Estimates, from a fitted model

For each compound: ML-estimated bulk modulus [GPa]; ML-estimated Debye temperature Θ_D [K]
cubic MnAgF3 [Pm-3m] 76 300
monoclinic Br0.06Cl0.94 [C2/m] 7.2 150
BaHO2 43.3 240
Gd2Ho2O14Te3Zr 104 340
Zn0.89Cd0.11S 75 320
Zn0.92Co0.08As 71 300
Sr2MgCu2Bi2O8 75 330
germanous oxide (GeO) 39.6 380